# Approximate values from a learned model (not calculations)

When NaCl-type LiH is calculated with ML-r²SCAN and r²SCAN+rVV10, the ε_s is 11.6.
We ran ML-r²SCAN+rVV10 on the (100) surface plane of Ra2ZnSb2 (Ibam) and found that its ionization potential (IP) is 2.81 eV.
When Zn0.51Sn0.34Si0.15Ox glass is calculated with ML-r²SCAN+rVV10 (remark: a learned potential made the glass), the material density is 5.51 g/cm³.
We ran ML-HSE06 + SOC on ZnO/In0.0625Al0.6875Ga0.25N on GaN(0001) (remark: this method failed a lab check) and found that its band offset CBM(In0.0625Al0.6875Ga0.25N) − CBM(ZnO) is 1.00 eV.
When BaLaGaTiO6 (P21/m) is calculated with ML-r²SCAN, the compression modulus is 173 GPa.
We ran ML-RPBE on the (121) surface plane of YGe (Pnma) and found that its RPBE-calculated adsorption energy E_ads for OH is -1.50 eV.
When silica with a PdW overlayer is calculated with ML-r²SCAN (remark: a learned potential made the glass), the unrelaxed W_sep is 0.54 J/m^2.
When aluminum boron silicon oxynitride glass (Al0.61B0.31Si0.08O0.786N0.503) is calculated with ML-r²SCAN+rVV10 (remark: a learned potential made the glass), the Young modulus is 155 GPa.
We ran ML-r²SCAN+rVV10 on Ir and Se on each other's sites in IrSe2 (I-42d) (charge: 0) and found that its formation energy of a pair of neighbouring anti-site defects is 3.12 eV.
We ran ML-r²SCAN+rVV10 on a neodymium hexaboride (111)/Ti2AlN(0001) junction (remark: this method failed a lab check) and found that its ideal work of separation is 3.91 J/m^2.
When lanthanum monotelluride on F-terminated diamond(110) is calculated with ML-r²SCAN with HSE06 band edges (remark: this method failed a lab check), the electron barrier height is 0.53 eV.
When LaAu2Zn3 (Immm) is calculated with ML-r²SCAN, the ΔE_f is -0.53 eV atom⁻¹.
When Cmcm Pd3Te2(010) on Pm-3m UO3(110), fit 2 is calculated with ML-r²SCAN+rVV10 with HSE06 band edges (remark: this method failed a lab check), the electron barrier height is 0.49 eV.
When the (001) surface plane of Ho2PSe (Pmmn) is calculated with ML-r²SCAN, the surface energy is 0.76 J/m^2.
When Mg2Pd2NO (P-1) is calculated with ML-HSE, the predicted bandgap energy is 0.00 eV.
When a tetragonal molybdenum dioxide (100)/Hf2N2S(01-11) junction is calculated with ML-r²SCAN+rVV10 (remark: this method failed a lab check), the ideal work of separation is 1.06 J/m^2.